Estimates, from a fitted model

# ML-estimated isotropic shear modulus [GPa]; ML-estimated hardness [GPa]; ML-estimated formation enthalpy [eV/atom]; ML-estimated bulk modulus [GPa]; ML-estimated volume per atom [Å³/atom]
BaNd2Rh2O7: 64 9.1 -2.55 142 13.50
TiMnPGa3: 68 5.9 -0.51 115 14.93
W2Si3: 179 12.2 -0.29 234 13.58
V0.6W0.4: 68 5.2 -0.06 230 14.58
Ni3PdN: 70 4.52 -0.05 199 10.74
Ti2SbC: 79 6.7 -0.82 148 15.07
IrB6: 143 25.0 -0.12 251 7.87
Si16MoPt7: 62 9.9 -0.44 179 15.25
LiTlCl2: 8.7 0.314 -1.53 21.5 25.0
Mo2GeC: 104 4.90 -0.16 237 12.93
Nd7Sb3P5: 43.8 4.71 -1.50 76 27.1
Sr2Be3As10O24: 23.9 4.41 -1.91 41.1 14.42
Zn2Ge (Fm-3m): 34.0 3.66 -0.04 72 17.94
CdHBrO: 16.9 1.09 -1.17 40.1 16.22
Ti3Si0.5Sn0.5C2 (P63/mmc): 126 3.86 -0.88 169 12.63
YCo: 33.4 2.63 -0.17 78 20.0